Calculated results with some random noise added

Al on Hf's site next to Sc on Hf's site in HfZrO4 in Pc (an ordered alloy) was studied in approximate HSE06 (remark: the host may rearrange around Al_Hf–Sc_Hf(+1); the host may rearrange around Al_Hf–Sc_Hf(0)), where its ε(+1/0) − E_V equals 1.13 eV.
The Al_Si-C_Si pair in 3C-SiC was studied in approximate HSE06, where its charge-conserving binding energy for Al_Si(-1) + C_Si(0) → Al_Si–C_Si(-1) equals 0.06 eV.
Within approximate HSE06, C on N's site next to C on N's site in wurtzite AlN in P63mc is found to have a transition level above valence band (0/-1) of 2.09 eV.
Ga on Zn's site next to S on O's site in wurtzite ZnO was studied in approximate HSE06, where its binding energy (positive if they attract) (Fermi level at the conduction band's bottom) equals 0.26 eV.
Within approximate HSE06, a single Al atom replacing Ga next to substitutional C on the Ga site in wurtzite GaN in P63mc (remark: at or just beyond a band edge in HSE06) is found to have a transition level above valence band (+1/0) of 3.18 eV.
The 1NN complex of substitutional P on the Si site with a single Si vacancy in α-quartz SiO2 was studied in approximate HSE06 (remark: P_Si–v_Si(+1) may not be converged), where its location of ε(+1/0) above the valence band edge equals 2.36 eV.
Within approximate r2SCAN, Zn atom at an interstitial site [0] in Sc2O3 in Ia-3 (bixbyite) is found to have a migration energy (in all three dimensions) of 1.26 eV.
Within approximate r2SCAN, interstitially diffusing Ge, q = +2 in CdTe in F-43m (zinc-blende) is found to have a hopping barrier for long-range diffusion (in all three dimensions) of 1.05 eV.
Within approximate HSE06, the nearest-neighbour pair of O at a site normally held by As and N at a site normally held by As in zinc-blende GaAs (remark: the host may rearrange around N_As–O_As(-1)) is found to have a +1/-1 ionization level above the VBM of 1.52 eV.
Within approximate HSE06, the C_Si-Na_i complex in silicon is found to have a binding energy evaluated at mid-gap of -0.13 eV.
Within approximate HSE06, a complex of substitutional carbon on the nitrogen sublattice and a Ti_Si substitution in beta-Si3N4 in P63/m is found to have a complex binding energy for total charge 0 of -0.79 eV.
Within approximate HSE06, substitutional Sb on the Ge site and Si occupying one Ge site on neighbouring sites in rutile GeO2 in P42/mnm is found to have a binding energy (positive if they attract) (Fermi level at mid-gap) of 0.61 eV.